CaAl2Te2O8 (space group P-1, #2) by ML-r2SCAN+rVV10 -> shear modulus 30 GPa
SrTi9Al3Zn3Ni4 (space group P3, #143) by ML-r²SCAN -> shear modulus 50 GPa
Y3SiC4 (space group Pm-3m, #221) by ML-r²SCAN -> shear modulus 92 GPa
Ba2HfP2Se10 (space group P31c, #159) by ML-r2SCAN+rVV10 -> shear modulus 11 GPa
Mg12Zn3In6Ir4Pd3 (space group I4/mcm, #140) by ML-r²SCAN -> shear modulus 37 GPa
CClF3 (space group Cmc21) by ML-r²SCAN -> shear modulus 3.8 GPa
Cs2BeGeTe4 (space group C2, #5) by ML-r2SCAN+rVV10 -> shear modulus 7 GPa
Hf2Ta9Rh (space group Pmma, #51) by ML-r²SCAN -> shear modulus 64 GPa
Th5Al6 (space group Cmmm, #65) by ML-r²SCAN -> shear modulus 44 GPa
Ba4PtAu (space group P4/mmm) by ML-r²SCAN -> shear modulus 10 GPa
C18H21O6P (space group P1, #1) by ML-r2SCAN+rVV10 -> shear modulus 5 GPa
NbVB4 (space group P6/mmm, #191) by ML-r²SCAN -> shear modulus 233 GPa